Approximate values from a learned model (not simulated directly)

ML-r²SCAN+U gives CsCuO(O$_2$) (P2$_1$/c, no. 14) a hole effective mass m$_p$* of 11 m₀.
an ML model of a learned potential gives AlSrSiO$_x$ glass (Al:Sr:Si = 56:36:8) a density of 3.4 g cm⁻³.
ML-r²SCAN, quasi-harmonic to first order gives CoNiCuGe$_2$ (Pmma, no. 51) a mean linear thermal expansion coefficient at 300 K from r2SCAN of 13 ppm/K.
ML-r²SCAN predicts that a Mg$_3$La/GaP(110) stack has an interfacial energy of -0.8 J m⁻².
ML-r²SCAN predicts that Cu$_2$Ge$_2$O$_5$ (P$\bar{1}$, no. 2) has a r2SCAN electronic dielectric constant of 4.4.
ML-r²SCAN predicts that Co7Ni8InI8O48 (P1) has a ΔE$_f$ of -0.8 eV/atom.
ML-r²SCAN+rVV10 with HSE06 band edges predicts that Ru(0001) on top of calcite-type CaCO$_3$(10$\bar{1}$4) has an electron Schottky barrier of 3.6 eV.
ML-r²SCAN+rVV10 predicts that K$_4$NaEuInI$_4$Br$_4$ (P2/m, no. 10) has a ΔE$_f$ of -1.7 eV/atom.